Surrogate-model predictions

We ran surrogate r2SCAN+rVV10 on Hf(101̄1) on TaO₂(101) and found that its ideal work of separation is 2.98 J m⁻².
When LaMg(100) on BP(110) is calculated with surrogate r2SCAN+rVV10 (remark: this method failed a lab check: work of separation), the ideal work of separation is 2.33 J m⁻².
We ran surrogate r2SCAN+rVV10 on β-W(110) on BaF₂(110) (remark: this method failed a lab check: work of separation) and found that its ideal work of separation is 0.84 J m⁻².
We ran surrogate r2SCAN+rVV10 on Ti₂GaC(0001) on PrHg(110) and found that its ideal work of separation is 2.73 J m⁻².
When P6/mmm YB2(10-11) on P42/mnm RuIn3(001) is calculated with surrogate r2SCAN+rVV10 (remark: this method failed a lab check: work of separation), the ideal work of separation is 2.08 J m⁻².
When Er(0001) on ZrB₁₂(111) is calculated with surrogate r2SCAN+rVV10, the ideal work of separation is 4.92 J m⁻².
We ran surrogate r2SCAN+rVV10 on Al(111) on MgNb₂O₆(100) (remark: this method failed a lab check: work of separation) and found that its ideal work of separation is 0.93 J m⁻².
We ran surrogate r2SCAN+rVV10 on Cmcm ZrSi2(021) on Fm-3m MgO(100) (remark: this method failed a lab check: work of separation) and found that its ideal work of separation is 0.67 J m⁻².